Within ML-r2SCAN+rVV10, rhombohedral HgHf2Se4 (R3m) is found to have a cohesive energy with SOC of 4.68 eV/atom. Within ML-r2SCAN meta-GGA, WPd2Au (P4/mmm) is found to have a wavelength at the reflectance minimum of 480 nm. orthorhombic Ca2BiNbO6 (Cmc2_1) was studied in ML-r2SCAN meta-GGA, where its estimated band gap including spin-orbit coupling equals 3.34 eV. Ba4ZnFe3O12 (Im-3m) was studied in ML-r2SCAN+U, where its reflectivity at the dip wavelength equals 18.8 %.